Estimates, from a fitted model

# ML-estimated band-gap energy [eV]; ML-estimated melting point [K]
Y0.2Gd0.8P6: 0.87, 1200
Cd2Re1.4Cl0.6O7: 3.67, 1100
Lu2S4Zn: 2.75, 1800
Ga0.02TePb0.98: 0.33, 1200
EuOsW2O9: 1.77, 1400
GeLi2S3: 3.26, 1000
Al3CsGeO7: 6.08, 1800
W0.54Mo0.46S0.62Se1.38: 1.68, 1500
SrPrBr0.92F0.08O2: 4.72, 1900
Al0.5In0.5As: 1.56, 1400
Ag2GeMgS4: 2.73, 1200
BaCd2Sb0.6P1.4: 0.88, 1300
Na6O7Sn2: 3.61, 1400
MoSe4: 1.16, 850
GeK2S4Sr: 3.76, 1300
AgGaSnSe4: 1.57, 1000